Surrogate-model predictions

Q: What does surrogate HSE06 give for interstitial Al atoms in the +3 charge state in bulk 2H-MoS2?
A: The migration barrier is 1.19 eV.